Values estimated by a neural network for real and hypothetical materials (not first-principles results)

compound & symmetry & functional & ΔH$_f$ [eV/atom] \\
\hline
manganese(IV) fluoride & #62 & ML-r2SCAN & -2.52 \\
SrEuSc2Ti2Ir4 & I41md & ML-r2SCAN & -0.81 \\